double perovskite Ca₃ReO₆; ML-DFT-r2SCAN; electron effective mass: 2.21 mₑ
Ba5SrMgGa3 (space group P4/mmm); ML-DFT-r2SCAN; Drude plasma frequency: 2.87 eV